Learned estimates of DFT results for possibly hypothetical materials (not simulated directly):

With ML-r²SCAN+U, we obtain for Ba$_3$Fe$_2$O$_6$ [I4/mmm, tetragonal] a G of 49 GPa.
With ML-r²SCAN+U, we obtain for Ca$_2$Sr$_2$Fe$_4$O$_{11}$ [Cmmm, orthorhombic] a G of 87 GPa.